Surrogate-model predictions

1. tetragonal AlInP2 (100) [zincblende (110)] deposited on monoclinic Al2O3 (100): estimated r²SCAN+rVV10 work per unit area to separate the interface into two free surfaces 0.44 J m-2